Calculated results with some random noise added

HfO2 (Pca21), (Zr_Hf–Al_Hf) defect complex
functional: approximate DFT-HSE06
remark: the host may rearrange around Al_Hf(+1)
binding energy Eb (positive if bound) for (Al_Hf–Zr_Hf)⁺ from Al_Hf⁺ + Zr_Hf⁰: -0.34 eV

alpha-Al2O3 (R-3c), Y on Al's site next to interstitial H
functional: approximate DFT-HSE06
binding energy Eb (positive if bound) for n-type limit, EF = Ec: 0.76 eV

Si, (Cr_i–Al_Si) defect complex
functional: approximate DFT-HSE06
binding energy Eb (positive if bound) for (Al_Si–Cr_i)⁰ from Al_Si⁻ + Cr_i⁺: 0.98 eV

GaN, (Zn_Ga–B_Ga) defect complex
functional: approximate DFT-HSE06
binding energy Eb (positive if bound) for (B_Ga–Zn_Ga)⁻ from B_Ga⁰ + Zn_Ga⁻: 0.09 eV

monoclinic ZrO2, (V_O–N_O) defect complex
functional: approximate DFT-HSE06
remark: N_O–v_O(+6) may not be converged
binding energy Eb (positive if bound) for (N_O–V_O)⁶⁺ from N_O⁴⁺ + V_O²⁺: -0.8 eV

AlN, (Zn_Al–Y_Al) defect complex
functional: approximate DFT-HSE06
binding energy Eb (positive if bound) for neutral defects: 0.19 eV

α-quartz SiO2 (P3221), C on Si's site next to interstitial H
functional: approximate DFT-HSE06
binding energy Eb (positive if bound) for EF = Ev + Eg/2: 1.25 eV

ordered Hf0.5Zr0.5O2 (Pc), (Sc_Hf–C_O) defect complex, an ordered alloy
functional: approximate DFT-HSE06
remark: the host may rearrange around C_O–Sc_Hf(+5); C_O–Sc_Hf(+5) may not be converged; the host may rearrange around C_O(+6); C_O(+6) may not be converged
binding energy Eb (positive if bound) for (C_O–Sc_Hf)⁵⁺ from C_O⁶⁺ + Sc_Hf⁻: 0.82 eV

GaSb, (Ga_Sb–Be_Ga) defect complex
functional: approximate DFT-HSE06
remark: Ga_Sb(0) may not be converged
binding energy Eb (positive if bound) for (Be_Ga–Ga_Sb)⁻ from Be_Ga⁻ + Ga_Sb⁰: 0.07 eV

GaAs, (Se_As–Cu_Ga) defect complex
functional: approximate DFT-HSE06
binding energy Eb (positive if bound) for p-type limit, EF = Ev: 0.59 eV

ZrSiO4 (I41/amd), (V_Zr–V_O) defect complex
functional: approximate DFT-HSE06
remark: the host may rearrange around v_O–v_Zr(+3); v_O–v_Zr(+3) may not be converged; the host may rearrange around v_Zr(+1); a lower state of v_Zr(+1) may be missing
binding energy Eb (positive if bound) for (V_O–V_Zr)³⁺ from V_O²⁺ + V_Zr⁺: 1.57 eV

4H-SiC, (P_Si–P_C) defect complex
functional: approximate DFT-HSE06
binding energy Eb (positive if bound) for p-type limit, EF = Ev: -0.68 eV

InGaZnO4 (P2/m), (Hf_In–Hf_In) defect complex, an ordered alloy
functional: approximate DFT-HSE06
binding energy Eb (positive if bound) for p-type limit, EF = Ev: 0.24 eV

monoclinic Ga2O3, (Zr_Ga–In_Ga) defect complex
functional: approximate DFT-HSE06
binding energy Eb (positive if bound) for EF = Ev + Eg/2: 0.19 eV

c-BN, (C_N–Be_B) defect complex
functional: approximate DFT-HSE06
binding energy Eb (positive if bound) for neutral defects: 1.45 eV

2H-WSe2, (V_W–V_W) defect complex
functional: approximate DFT-HSE06
remark: v_W–v_W(-3) may not be converged
binding energy Eb (positive if bound) for (V_W–V_W)³⁻ from V_W²⁻ + V_W⁻: 1.63 eV